Estimated by a model fitted to DFT

| crystal | functional | remark | result |
|---|---|---|---|
| cubic BaF$_2$(111) with a WC-type MoP(10-10) overlayer | estimated r²SCAN+rVV10 | this method failed a lab check: work of separation | ideal work of separation (W$_{sep}$) 0.4 J m⁻² |
| La(001) deposited on V$_2$C(110) | estimated r²SCAN+rVV10 | this method has passed no lab check, and failed one on pairs that react | separation work 3 J m⁻² |
| rhombohedral NaHF$_2$(01-12) with a β-PbF$_2$(110) overlayer | estimated r²SCAN+rVV10 | - | ideal work of separation (W$_{sep}$) 0.4 J m⁻² |
| C15 NdMg$_2$(111) with a tetragonal Sn(110) overlayer | estimated r²SCAN+rVV10 | - | ideal work of separation (W$_{sep}$) 2.1 J m⁻² |
| orthorhombic K$_2$S$_3$(010) with a tetragonal TaO$_2$(110) overlayer | estimated r²SCAN+rVV10 | this method failed a lab check: work of separation | ideal work of separation (W$_{sep}$) 1.3 J m⁻² |
| cubic TiRu(100) with a β-MoTe$_2$(001) overlayer | estimated r²SCAN+rVV10 | - | ideal work of separation (W$_{sep}$) 2.2 J m⁻² |
| Fm-3m ThGe(100) on P-6m2 TaN(11-20) | estimated r²SCAN+rVV10 | - | ideal work of separation (W$_{sep}$) 2.9 J m⁻² |
| P42/mnm Ti2N(210) on Pnma Ir3Si4(100) | estimated r²SCAN+rVV10 | - | ideal work of separation (W$_{sep}$) 4 J m⁻² |